{"compound": "LaBe3LiO5", "space_group": "P21, No. 4", "method": "ML-r2SCAN", "bulk elastic modulus [GPa]": 152}
{"compound": "Ga4Ca5", "space_group": "C2/m, No. 12", "system": "Ca/Ga site exchange, charge: 0", "method": "ML-r2SCAN", "ΔE for site exchange of a nearby atom pair [eV]": 1.85}
{"compound": "Sr4Y4In2Pd", "space_group": "I4", "method": "ML-r2SCAN", "Drude plasma energy ħΩ_p [eV]": 1.55}
{"compound": "scandium selenite", "space_group": "R3m, No. 160", "system": "(11-20) face", "method": "ML-r2SCAN+rVV10", "E_vac − E_VBM [eV]": 6.80}
{"compound": "CuGeS2", "space_group": "Pmna, No. 53", "system": "neutral point defect Va_{S}, S-rich chemical potentials", "method": "ML-r2SCAN", "formation enthalpy [eV]": 1.90}
{"compound": "Ta3NbW2C2N4", "space_group": "Pm", "method": "ML-r2SCAN", "shear modulus [GPa]": 246}
{"compound": "4H-SiC (0001) contacted by PdCu", "method": "ML-r2SCAN with HSE06 band edges", "remark": "this method failed a lab check", "electron injection barrier [eV]": 1.57}
{"compound": "non-crystalline P40Ge20S36Te4", "method": "ML-r2SCAN", "remark": "a learned potential made the glass", "zero-frequency dielectric constant": 10.3}
{"compound": "LaNbO4 (110)/Mg2Sn (111) interface", "method": "ML-r2SCAN+rVV10 with HSE06 band edges", "ΔE_v (LaNbO4 relative to Mg2Sn) [eV]": -4.70}
{"compound": "In3Er6Rb2KS15", "space_group": "Pnma, No. 62", "system": "(121) face", "method": "ML-r2SCAN+rVV10", "remark": "4f levels left out", "E_vac − E_VBM [eV]": 5.19}
{"compound": "ScIn5S9", "space_group": "P63cm", "system": "temperature: 300", "method": "ML-r2SCAN+rVV10", "directionally averaged lattice thermal conductivity κ_l at room temperature for a monoisotopic composition (Peierls–Boltzmann equation, r2SCAN) [W/(m K)]": 1.80}
{"compound": "BiGeC2NH8S4", "space_group": "P21, No. 4", "method": "ML-r2SCAN+rVV10", "bulk elastic modulus [GPa]": 19.0}
{"compound": "Cs2NaGdHF5", "space_group": "P3m1", "method": "ML-HSE06", "estimated energy band gap [eV]": 5.86}
{"compound": "Cr3V2Sc", "space_group": "C2/m, No. 12", "method": "ML-r2SCAN", "formation energy [eV/atom]": 0.14}
{"compound": "WMg3N4", "space_group": "C2/m, No. 12", "method": "ML-r2SCAN", "static dielectric constant": 11.5}
{"compound": "Y4ScGa5", "space_group": "P4/mmm", "method": "ML-r2SCAN", "estimated energy band gap [eV]": 0.00}
{"compound": "In0.25Ga0.75As0.8125Sb0.1875/AlAsSb (Sb content 75%) heterojunction on InAs(110)", "method": "ML-HSE06 with spin–orbit coupling", "remark": "this method failed a lab check", "ΔE_v (In0.25Ga0.75As0.8125Sb0.1875 relative to AlAs0.25Sb0.75) [eV]": 0.23}
{"compound": "HgCd4CaRb2K2O8", "space_group": "C2/m, No. 12", "method": "ML-r2SCAN+U", "remark": "without LO-TO splitting", "maximum zone-center phonon frequency (no LO-TO splitting) [1/cm]": 568}
{"compound": "PdNi5Sc6", "space_group": "Cmmm, No. 65", "system": "(001) face", "method": "ML-r2SCAN", "surface energy [J/m^2]": 1.62}
{"compound": "SnY15Si16", "space_group": "Cmm2, No. 35", "method": "ML-r2SCAN", "estimated energy band gap [eV]": 0.00}
{"compound": "Bi18Ag17CrCs36", "space_group": "P-1, No. 2", "system": "(110) face, from the bulk band edges", "method": "ML-r2SCAN", "E_vac − E_VBM [eV]": 2.24}
{"compound": "Ga4Rh5Ta", "space_group": "P4/mmm, No. 123", "method": "ML-r2SCAN", "formation energy [eV/atom]": -0.70}
{"compound": "AgNbO3/K0.5Ag0.5Ta0.25Nb0.75O3 heterojunction on KTaO3(001)", "method": "an ML model of a dielectric-dependent hybrid with spin–orbit coupling", "remark": "this method failed a lab check", "ΔE_v (AgNbO3 relative to K0.5Ag0.5Ta0.25Nb0.75O3) [eV]": 0.45}
{"compound": "non-crystalline Ge14Ga14Se47Te25", "method": "ML-r2SCAN+rVV10", "remark": "a learned potential made the glass", "material density [g/cm^3]": 4.80}